Surrogate-model predictions

Q: What does ML-estimated r²SCAN+rVV10 give for the B2 PrHg (111)/cubic TmAu (100) interface?
A: The interfacial work of separation is 2.23 J m-2.

Q: What does ML-estimated r²SCAN+rVV10 give for the cubic Ge (111)/orthorhombic SrZnO2 (100) interface?
A: The interfacial work of separation is 1.04 J m-2.

Task: estimate the ML-estimated r²SCAN+rVV10 result for the hexagonal Zr3Al3C5 (0001)/tetragonal Nb5Te4 (110) interface.
Answer: interfacial work of separation 1.3 J m-2

Task: estimate the ML-estimated r²SCAN+rVV10 result for the hexagonal Co (0001)/hexagonal LaGa2 (10-12) interface.
Answer: interfacial work of separation 2.69 J m-2

Q: What does ML-estimated r²SCAN+rVV10 give for the orthorhombic Ir2Si (001)/trigonal Sc2C (01-11) interface?
A: The interfacial work of separation is 3.94 J m-2.

Task: estimate the ML-estimated r²SCAN+rVV10 result for the orthorhombic Ta5B6 (010)/tetragonal PtS (101) interface (remark: this method failed a lab check: work of separation).
Answer: interfacial work of separation 2.47 J m-2

Task: estimate the ML-estimated r²SCAN+rVV10 result for the cubic Co2MnSi (111)/hexagonal NiSb (10-10) interface.
Answer: interfacial work of separation 2.83 J m-2

Q: What does ML-estimated r²SCAN+rVV10 give for I41/amd CaCrO4(101) on I41/amd Mg2NF(001)?
A: The interfacial work of separation is 1 J m-2.

Q: What does ML-estimated r²SCAN+rVV10 give for I4/mmm ZrAl3(101) on Pn-3m Cu2O(110) (remark: this method failed a lab check: work of separation)?
A: The interfacial work of separation is 2.92 J m-2.

Q: What does ML-estimated r²SCAN+rVV10 give for P63mc MgTe(10-10) on Fd-3m C(111)?
A: The interfacial work of separation is 1.54 J m-2.

Q: What does ML-estimated r²SCAN+rVV10 give for Pm-3m SrMg(110) on Fm-3m SrS(100) (remark: this method failed a lab check: work of separation)?
A: The interfacial work of separation is 0.47 J m-2.

Task: estimate the ML-estimated r²SCAN+rVV10 result for the hexagonal InN (11-20)/cubic BaSnO3 (110) interface.
Answer: interfacial work of separation 1.53 J m-2

Task: estimate the ML-estimated r²SCAN+rVV10 result for the rhombohedral CaCN2 (01-12)/trigonal SrMg2N2 (0001) interface.
Answer: interfacial work of separation 0.76 J m-2

Task: estimate the ML-estimated r²SCAN+rVV10 result for the tetragonal Ti5Se4 (100)/NiAs-type RhTe (10-10) interface.
Answer: interfacial work of separation 0.6 J m-2

Q: What does ML-estimated r²SCAN+rVV10 give for Cd (0001) on TiN (001) (rock salt type) (remark: this method has passed no lab check, and failed one on pairs that react)?
A: The interfacial work of separation is 0.94 J m-2.

Task: estimate the ML-estimated r²SCAN+rVV10 result for the monoclinic MoO2 (10-1)/hexagonal Hf (0001) interface.
Answer: interfacial work of separation 4.3 J m-2

Q: What does ML-estimated r²SCAN+rVV10 give for the L12 VRh3 (110)/face-centered cubic Ag (100) interface?
A: The interfacial work of separation is 2.94 J m-2.

Task: estimate the ML-estimated r²SCAN+rVV10 result for the H-phase Ti2AlN (10-10)/hexagonal Si3N4 (11-20) interface (remark: this method failed a lab check: work of separation).
Answer: interfacial work of separation 3.39 J m-2

Task: estimate the ML-estimated r²SCAN+rVV10 result for Fd-3m Lu2Ti2O7(110) on P-4m2 AlInP2(100) [zincblende (110)].
Answer: interfacial work of separation 0.93 J m-2

Task: estimate the ML-estimated r²SCAN+rVV10 result for the NaCl-type InTe (110)/cubic ScNiSb (110) interface (remark: this method failed a lab check: work of separation).
Answer: interfacial work of separation 1.89 J m-2

Task: estimate the ML-estimated r²SCAN+rVV10 result for Pm-3m VTc(110) on Pnma Cr3C2(101).
Answer: interfacial work of separation 5 J m-2

Task: estimate the ML-estimated r²SCAN+rVV10 result for the cubic Cs2PbCl6 (111)/rhombohedral BiI3 (0001) interface.
Answer: interfacial work of separation 0.17 J m-2

Q: What does ML-estimated r²SCAN+rVV10 give for the tetragonal TiAl3 (001)/rhombohedral CaUO4 (01-12) interface (remark: this method failed a lab check: work of separation)?
A: The interfacial work of separation is 2.2 J m-2.

Task: estimate the ML-estimated r²SCAN+rVV10 result for Pnma TiB(001) on P-3m1 CaMg2Sb2(0001) (remark: this method failed a lab check: work of separation).
Answer: interfacial work of separation 1.84 J m-2

Task: estimate the ML-estimated r²SCAN+rVV10 result for the tetragonal TaO2 (101)/monoclinic LuNbO4 (110) interface (remark: this method failed a lab check: work of separation).
Answer: interfacial work of separation 1.65 J m-2

Task: estimate the ML-estimated r²SCAN+rVV10 result for the rhombohedral B (01-12)/cubic RbBr (100) interface.
Answer: interfacial work of separation 0.6 J m-2

Q: What does ML-estimated r²SCAN+rVV10 give for the tetragonal Sr4As2O (001)/tetragonal WO3 (001) interface?
A: The interfacial work of separation is 0.74 J m-2.

Task: estimate the ML-estimated r²SCAN+rVV10 result for the cubic TiRu (110)/cubic YMg (110) interface.
Answer: interfacial work of separation 3.05 J m-2

Q: What does ML-estimated r²SCAN+rVV10 give for the hexagonal Ho (0001)/corundum-type Cr2O3 (0001) interface (remark: this method failed a lab check: work of separation)?
A: The interfacial work of separation is 3.36 J m-2.

Q: What does ML-estimated r²SCAN+rVV10 give for the monoclinic Pt3Si (11-1)/wurtzite-derived Mg2PN3 (100) interface (remark: this method failed a lab check: work of separation)?
A: The interfacial work of separation is 1.63 J m-2.

Q: What does ML-estimated r²SCAN+rVV10 give for the orthorhombic SrSnO3 (001)/tetragonal Si3Ge (112) [diamond structure (110)] interface?
A: The interfacial work of separation is 2.65 J m-2.

Q: What does ML-estimated r²SCAN+rVV10 give for P6/mmm LaCu2(0001) on P-3m1 AgScSe2(10-10) (remark: this method failed a lab check: work of separation)?
A: The interfacial work of separation is 1.71 J m-2.